Machine-learning estimates for materials that may not exist:

When LaIn7Zn5 [#44] is calculated with ML-r2SCAN, the interband imaginary permittivity ε″ at 2 eV is 25.3. When Cs3Fe2F9 [P63/mmc] is calculated with ML-HSE06, the index of refraction (n) is 1.500. When ytterbium arsenate [#141] (absolute temperature 300 K) is calculated with ML-r2SCAN, the thermal-conductivity-weighted median phonon group velocity is 2.88 km s⁻¹. When TaTi9V3Zn3C16 [R-3m] is calculated with ML-r2SCAN, the reflectivity for light of wavelength 633 nm is 49.1 %.